Approximate values from a learned model for real and hypothetical materials (not calculations).

According to ML-r2SCAN+rVV10, a-As41Si30Se29 (remark: a learned potential made the glass) has a density ρ of 3.8 g/cm^3.